Calculated results with some random noise added

crystal	symmetry	case	method	remark	result
aluminum nitride	-	Ca–Ca complex (CaAl–CaAl)	approximate DFT-HSE06	-	pair binding energy ((Ca_{Al}–Ca_{Al})⁻¹ from Ca_{Al}⁻¹ + Ca_{Al}⁰, energy released on pairing) 0.36 eV
4H-silicon carbide	-	N–O complex (NC–OC)	approximate DFT-HSE06	-	pair binding energy ((N_{C}–O_{C})⁺³ from N_{C}⁺¹ + O_{C}⁺², energy released on pairing) -0.71 eV
wurtzite GaN	P63mc	Sc on Ga's site next to interstitial H	approximate DFT-HSE06	-	pair binding energy (EF at the CBM, energy released on pairing) 0.49 eV
BN	F-43m	C on N's site next to a vacancy of B	approximate DFT-HSE06	C_N–v_B can rearrange into a lower defect	pair binding energy ((C_{N}–V_{B})⁻¹ from C_{N}⁻¹ + V_{B}⁰, energy released on pairing) 1.12 eV
cubic Y2O3	Ia-3	Ge on Y's site next to Ge on Y's site	approximate DFT-HSE06	-	pair binding energy ((Ge_{Y}–Ge_{Y})⁰ from Ge_{Y}⁻¹ + Ge_{Y}⁺¹, energy released on pairing) 1.41 eV
monoclinic hafnium oxide	P2_1/c	La–W complex (LaHf–WHf)	approximate DFT-HSE06	-	pair binding energy (neutral pair from neutral constituents, energy released on pairing) 2.83 eV
ordered Hf0.5Zr0.5O2	Pc	F–Ga complex (FO–GaHf), ordered alloy	approximate DFT-HSE06	the host may rearrange around F_O–Ga_Hf(-2); some electrons of Ga_Hf(-3) may be the host's own; the host may rearrange around Ga_Hf(-3)	pair binding energy (EF at the CBM, energy released on pairing) 0.72 eV
quartz (silica)	P3_221	C–Mg complex (CO–MgSi)	approximate DFT-HSE06	C_O–Mg_Si(+2) has rearranged away from the named sites; C_O–Mg_Si(+2) may not be converged; the host may rearrange around Mg_Si(0)	pair binding energy ((C_{O}–Mg_{Si})⁺² from C_{O}⁺² + Mg_{Si}⁰, energy released on pairing) 8.96 eV
zinc-blende GaP	F-43m	Cd on Ga's site next to Te on P's site	approximate DFT-HSE06	-	pair binding energy ((Cd_{Ga}–Te_{P})⁰ from Cd_{Ga}⁻¹ + Te_{P}⁺¹, energy released on pairing) -0.04 eV
α-alumina	-	Ge–H complex (Ge_{Al}–H_{i})	approximate DFT-HSE06	-	pair binding energy ((Ge_{Al}–H_{i})⁺² from Ge_{Al}⁺¹ + H_{i}⁺¹, energy released on pairing) -0.49 eV
zinc-blende GaSb	F-43m	Be on Ga's site next to Be on Ga's site	approximate DFT-HSE06	-	pair binding energy (EF at the VBM, energy released on pairing) -0.34 eV
IGZO	P2/m	Zn–vacancy complex (ZnGa–VO), ordered alloy	approximate DFT-HSE06	-	pair binding energy ((Zn_{Ga}–V_{O})⁺¹ from Zn_{Ga}⁻¹ + V_{O}⁺², energy released on pairing) 1.01 eV
β-silicon nitride	-	Ge–vacancy complex (GeSi–VSi)	approximate DFT-HSE06	Ge_Si–v_Si can rearrange into a lower defect; v_Si can rearrange into a lower defect	pair binding energy (neutral pair from neutral constituents, energy released on pairing) 0.43 eV
beta-gallium oxide	-	Ti–Zn complex (TiGa–ZnGa)	approximate DFT-HSE06	-	pair binding energy ((Ti_{Ga}–Zn_{Ga})⁺¹ from Ti_{Ga}⁺¹ + Zn_{Ga}⁰, energy released on pairing) 0.26 eV
monoclinic zirconia	P2_1/c	Al–Hf complex (AlZr–HfZr)	approximate DFT-HSE06	-	pair binding energy (neutral pair from neutral constituents, energy released on pairing) 0.26 eV
MgO	Fm-3m	vacancy of Mg next to a vacancy of Mg	approximate DFT-HSE06	-	pair binding energy ((V_{Mg}–V_{Mg})⁻² from V_{Mg}⁻¹ + V_{Mg}⁻¹, energy released on pairing) 0.29 eV
zinc oxide	-	Cl–Na complex (ClO–NaZn)	approximate DFT-HSE06	a level of Na_Zn may be missing	pair binding energy (EF at the CBM, energy released on pairing) 0.85 eV
molybdenite (molybdenum disulfide)	P6_3/mmc	Re–vacancy complex (ReMo–VMo)	approximate DFT-HSE06	the donor level of Re_Mo is probably too deep	pair binding energy ((Re_{Mo}–V_{Mo})⁻² from Re_{Mo}⁰ + V_{Mo}⁻², energy released on pairing) 1.26 eV
romarchite (tin monoxide)	-	F–H complex (F_{O}–H_{i})	approximate DFT-HSE06	-	pair binding energy (EF at midgap, energy released on pairing) 0.35 eV
hafnium silicate	I4_1/amd	P–vacancy complex (PSi–VSi)	approximate DFT-HSE06	P_Si–v_Si can rearrange into a lower defect; v_Si(0) can rearrange into a lower defect; v_Si can rearrange into a lower defect	pair binding energy (neutral pair from neutral constituents, energy released on pairing) 4.76 eV
Si2N2O	Cmc21	interstitial H next to interstitial H	approximate DFT-HSE06	-	pair binding energy ((H_{i}–H_{i})⁺² from H_{i}⁺¹ + H_{i}⁺¹, energy released on pairing) -0.85 eV
hexagonal germanium dioxide	-	Al–Y complex (AlGe–YGe)	approximate DFT-HSE06	Al_Ge–Y_Ge can rearrange into a lower defect; Y_Ge can rearrange into a lower defect	pair binding energy ((Al_{Ge}–Y_{Ge})⁻¹ from Al_{Ge}⁻¹ + Y_{Ge}⁰, energy released on pairing) 0.39 eV
diamond cubic Si	Fd-3m	As on Si's site next to N on Si's site	approximate DFT-HSE06	-	pair binding energy ((As_{Si}–N_{Si})⁰ from As_{Si}⁺¹ + N_{Si}⁻¹, energy released on pairing) 1.45 eV
2H-tungsten diselenide	-	Mo–N complex (MoW–NSe)	approximate DFT-HSE06	-	pair binding energy ((Mo_{W}–N_{Se})⁻¹ from Mo_{W}⁰ + N_{Se}⁻¹, energy released on pairing) -0.36 eV
gallium arsenide	-	Cu–Mg complex (CuGa–MgGa)	approximate DFT-HSE06	-	pair binding energy (neutral pair from neutral constituents, energy released on pairing) -0.1 eV
rhombohedral LaAlO3	R-3c	Sr on La's site next to a vacancy of O	approximate DFT-HSE06	-	pair binding energy ((Sr_{La}–V_{O})⁰ from Sr_{La}⁻¹ + V_{O}⁺¹, energy released on pairing) -0.08 eV